ML-r2SCAN on a learned potential's paths predicts that V_{Pd} migration in orthorhombic CuPd6Nb2 (space group Fmmm, no. 69) (path: the easiest) has a migration energy of 0.96 eV.
ML-r2SCAN on a learned potential's paths predicts that V_{In} migration in orthorhombic NiGaIn3MnZr2 (space group Pmm2, no. 25) (path: the easiest) has a migration energy of 0.65 eV.
ML-HSE06 on a learned potential's paths gives interstitial sodium (Na_{i}) diffusion in tetragonal MgNa2GeSe4 (space group I-42m, no. 121) (ion charge: 1, path: the easiest) a migration energy of 0.19 eV.
ML-r2SCAN on a learned potential's paths gives Ta migration by the vacancy mechanism in Er5Ta7Nb14Pt25 (space group P4/nmm) (path: the easiest) a migration energy of 2.62 eV.
ML-HSE06 on a learned potential's paths predicts that V_{S} migration in tetragonal BeZn3S4 (space group I-42m, no. 121) (ion charge: -2, path: the easiest) has a migration energy of 1.69 eV.
ML-HSE06 on a learned potential's paths gives V_{Cu} migration in triclinic Ti4CuDy2O12 (space group P-1, no. 2) (ion charge: 2, path: the easiest) a migration energy of 1.54 eV.
ML-r2SCAN on a learned potential's paths gives B migration by the vacancy mechanism in Ni5B3 (space group C2/m) (path: the easiest) a migration energy of 1.08 eV.
ML-HSE06 on a learned potential's paths predicts that O migration by the vacancy mechanism in SnO2 (space group P42/mnm) (charge: -2, path: the easiest) has a migration energy of 1.38 eV.
ML-r2SCAN on a learned potential's paths gives V_{Sc} migration in tetragonal Fe5Hf4Sc (space group P4/mmm, no. 123) (path: the easiest) a migration energy of 1.57 eV.
ML-r2SCAN on a learned potential's paths predicts that V_{Ag} migration in tetragonal GaAgS2 (space group I-42d, no. 122) (ion charge: 1, path: the easiest) has a migration energy of 0.53 eV.
ML-r2SCAN+rVV10 on a learned potential's paths gives V_{Sn} migration in monoclinic SnMg2Cs2Te4 (space group C2/m, no. 12) (ion charge: 1, path: the easiest) a migration energy of 1.30 eV.
ML-HSE06 on a learned potential's paths gives O migration by the vacancy mechanism in Pr2O3 (space group Ia-3) (charge: -2, path: the easiest) a migration energy of 0.83 eV.
ML-HSE06 on a learned potential's paths predicts that V_{Cl} migration in monoclinic La3Si2O8Cl (space group C2/c, no. 15) (ion charge: -1, path: the easiest) has a migration energy of 0.83 eV.
ML-r2SCAN on a learned potential's paths predicts that V_{Se} migration in rhombohedral ThLuSe2 (space group R-3m, no. 166) (path: the easiest) has a migration energy of 1.92 eV.
ML-r2SCAN on a learned potential's paths predicts that Ca migration by the vacancy mechanism in Ca4Zr3TiO12 (space group I4mm) (charge: 2, path: the easiest) has a migration energy of 1.74 eV.
ML-r2SCAN on a learned potential's paths gives interstitial tungsten (W_{i}) diffusion in tetragonal Ni2W3 (space group I4/mmm, no. 139) (path: the easiest) a migration energy of 0.65 eV.
ML-HSE06 on a learned potential's paths predicts that Br migration by the vacancy mechanism in Cs18Br19 (space group P2/m) (charge: 1, path: the easiest) has a migration energy of 0.62 eV.
ML-r2SCAN on a learned potential's paths gives interstitial lithium (Li_{i}) diffusion in rhombohedral Li2SbNbO6 (space group R3, no. 146) (ion charge: 1, path: the easiest) a migration energy of 0.85 eV.
ML-r2SCAN on a learned potential's paths predicts that interstitial rhodium (Rh_{i}) diffusion in orthorhombic ZnRhSr (space group Cmcm, no. 63) (path: the easiest) has a migration energy of 0.78 eV.
ML-HSE06 on a learned potential's paths gives V_{Cu} migration in monoclinic Cu2GeS3 (space group Cc, no. 9) (ion charge: 1, path: the easiest) a migration energy of 0.77 eV.
ML-HSE06 on a learned potential's paths gives interstitial silver (Ag_{i}) diffusion in hexagonal AgY3GeS7 (space group P6_3, no. 173) (ion charge: 1, path: the easiest) a migration energy of 0.24 eV.
ML-HSE06 on a learned potential's paths gives V_{O} migration in orthorhombic GaYO3 (space group Pnma, no. 62) (ion charge: -2, path: the easiest) a migration energy of 0.57 eV.
ML-HSE06 on a learned potential's paths gives interstitial beryllium (Be_{i}) diffusion in zinc-blende BeTe (ion charge: 2, path: the easiest) a migration energy of 0.32 eV.